Surrogate-model predictions

HfO2 (Pca21), F-on-O substitution with one Cu atom in an interstitial position as its nearest neighbour by ML-predicted HSE06 => binding energy in the neutral charge state 1.42 eV
diamond cubic Si, defect pair of a vanadium substitutional and interstitial chlorine by estimated HSE06 => binding energy (positive if they attract) (vanadium_Si(+1) + Cl_i(+1) → vanadium_Si–Cl_i(+2)) 0.39 eV
beta-Ga2O3, Cl_i-H_i pair by ML-predicted HSE06 => defect-pair binding energy for Cl_i(0) + H_i(+1) → Cl_i–H_i(+1) 0.33 eV
4H-SiC, Ta in place of one C atom beside substitutional Co on the C sublattice by estimated HSE06 => binding energy (positive if they attract) (between neutral defects) 1.86 eV